Properties predicted by machine learning (not calculations):

When the ML ZrS2/PtTe interface is calculated with ML-r2SCAN+rVV10 with HSE06 band edges (remark: this method failed a lab check), the electron barrier height is 0.29 eV.
We ran ML-r²SCAN on the (100) surface plane of SrTeO4 (space group No. 62) (from the bulk band edges) and found that its IP is 5.80 eV.
When one vanadium and one iron atom with their lattice sites swapped in V7FeSi8 (space group No. 2) (charge: 0) is calculated with ML-r²SCAN, the energy cost of swapping two nearby atoms is 0.16 eV.
We ran ML-r2SCAN, quasi-harmonic to first order on Ce2ZrN3 (space group No. 71) and found that its r2SCAN-calculated average linear thermal expansivity at room temperature is 7.7 10⁻⁶/K.
We ran an ML model of the study of adsorption in HSE06 (starting from r2SCAN+rVV10's structures) on the (0001) surface plane of Mg21Ti9VSn (space group No. 164) and found that its Ead of O using HSE06 is -1.66 eV.
We ran ML-r2SCAN with hybrid band edges on an a-Ge0.9Zr0.1O2 gate dielectric on 4H-SiC (remark: a learned potential made the glass; this method failed a lab check) and found that its conduction-band offset (Ge0.9Zr0.1O2 minus 4H-SiC) is 0.19 eV.
When cubic NaBr(100) with a rhombohedral NaTmS2(0001) overlayer is calculated with ML-r2SCAN+rVV10 (remark: this method failed a lab check), the work of separation per unit area is 0.43 J/m2.
When non-crystalline Ge28P20Te25Se27 is calculated with ML-r2SCAN with HSE06's shift (remark: a learned potential made the glass; this method failed a lab check), the predicted Tauc gap energy ET is 0.75 eV.
We ran ML-r2SCAN+U on TlAlCoF6 (space group No. 15) and found that its bulk modulus B0 is 45.9 GPa.
We ran ML-HSE on the Se_{F} defect in MgGaF5 (space group No. 20) (remark: further charges may be stable) and found that its (0/-) thermodynamic transition level above the valence band edge is 5.39 eV.
We ran ML-r2SCAN+rVV10 with HSE06 band edges on Pm-3m SrTl(110) on R-3 CaSnF6(01-12) (remark: this method failed a lab check) and found that its electron barrier height is 0.44 eV.
We ran ML-r2SCAN+rVV10 on monoclinic LuNbO4(010) with a fcc Cu(111) overlayer (remark: this method failed a lab check) and found that its work of separation per unit area is 0.71 J/m2.